Surrogate-model predictions

Crystal, Symmetry, System, Theory, Result
β-Si3N4, -, V_Si defect adjacent to Fe on the Si sublattice, ML-estimated HSE06, binding energy (positive if they attract) (between neutral defects) 0.97 eV
monoclinic HfO2, P21/c, complex of substitutional Mo on the Hf sublattice and interstitial Co, ML-HSE06, neutral binding energy 0.45 eV
wurtzite BeO, P63mc, Cu_i-N_i complex, surrogate HSE06, binding energy (positive if they attract) (Cu_i(+1) + N_i(-1) → Cu_i–N_i(0)) 1.78 eV
B3 AlAs, -, complex of Be replacing an Al atom and Lu in place of one Al atom, ML-predicted HSE06, binding energy of the pair in charge state -1 0.12 eV
wurtzite GaN, -, one Ti atom in place of a host Ga atom as a nearest neighbour of C substituting for N, surrogate HSE06, binding energy for C_N(-1) + Ti_Ga(+1) → C_N–Ti_Ga(0) 0.75 eV
4H-SiC, -, interstitial Be beside N substituting for C, ML-predicted HSE06, binding energy at E_F = mid-gap -0.44 eV
diamond, -, N occupying one C site and a single Ag atom replacing C on neighbouring sites, estimated HSE06, binding energy of the neutral pair 5.58 eV
α-quartz SiO2, -, Te on O's site next to Zr on Si's site, ML-HSE06, binding energy of the complex formed via Te_O(+2) + Zr_Si(0) → Te_O–Zr_Si(+2) 1.97 eV
CaF2, Fm-3m, complex of Ba on the Ca sublattice and the C_F substitutional defect at nearest-neighbour separation, estimated HSE06, fixed-charge binding energy for Ba_Ca(0) + C_F(-2) → Ba_Ca–C_F(-2) 0.32 eV
monoclinic ZrO2, -, lithium atom occupying a zirconium site next to tungsten on the zirconium site, estimated HSE06, binding energy (positive if they attract) (Li_Zr(-3) + W_Zr(+1) → Li_Zr–W_Zr(-2)) 0.9 eV
tetragonal SrTiO3, -, nearest-neighbour pair of substitutional Fe on the Ti site and substitutional Sn on the Sr site, estimated HSE06, binding energy of the neutral pair 1.71 eV
bulk 2H-MoS2, -, complex of Nb at a site normally held by Mo and Ti on the Mo sublattice at nearest-neighbour separation, surrogate HSE06, fixed-charge binding energy for Nb_Mo(-1) + Ti_Mo(0) → Nb_Mo–Ti_Mo(-1) -0.05 eV
wurtzite ZnO, P63mc, nearest-neighbour pair of interstitial Be and the C-on-O substitution, ML-predicted HSE06, binding energy for E_F pinned at the conduction band's bottom 2.01 eV
zircon-type HfSiO4, -, complex of a Ga_Hf substitution and Na on the Hf site, ML-estimated HSE06, charge-conserving binding energy for Ga_Hf(-1) + Na_Hf(0) → Ga_Hf–Na_Hf(-1) 0.82 eV
HfZrO4, Pc, "complex of substitutional Sr on the Hf sublattice and Ti substituting for Hf, an ordered alloy", ML-estimated HSE06, binding energy (positive if they attract) (Sr_Hf(-2) + Ti_Hf(0) → Sr_Hf–Ti_Hf(-2)) 0.35 eV
alpha-quartz GeO2, P3121, As on Ge's site next to C on O's site, ML-HSE06, binding energy of the -1 complex 2.43 eV
β-Ga2O3, -, Sc_Ga substitutional defect directly beside the Li_Ga substitutional defect, surrogate HSE06, binding energy (Fermi level at the conduction band's bottom) 0.12 eV
θ-Al2O3, C2/m, K interstitial with the Mn_i defect as its nearest neighbour, ML-estimated HSE06, binding energy with the Fermi level at the conduction band's bottom 0.77 eV
2H-AlN, -, B at a site normally held by Al and one Fe atom in place of a host Al atom on neighbouring sites, ML-estimated HSE06, pair binding energy (B_Al(0) + Fe_Al(-1) → B_Al–Fe_Al(-1)) 0.24 eV
InGaZnO4, P2/m, "Al replacing an In atom next to Na at a Zn site, an ordered alloy", ML-HSE06, binding energy with pair and constituents neutral 0.35 eV
hexagonal La2O3, P-3m1, As_O-Ti_La complex, ML-estimated HSE06, binding energy (attraction positive) for As_O(-1) + Ti_La(0) → As_O–Ti_La(-1) 0.93 eV
zircon (ZrSiO4), -, Cu on Zr's site next to a vacancy of Zr, ML-HSE06, binding energy evaluated at the valence band's top 0.6 eV
zinc-blende GaP, -, B_Ga substitution paired with C on the P site, ML-predicted HSE06, binding energy of the complex formed via B_Ga(0) + C_P(-1) → B_Ga–C_P(-1) -0.19 eV
h-BN, P63/mmc, Cl_N-Ge_B complex, ML-HSE06, binding energy when E_F lies at mid-gap 2.7 eV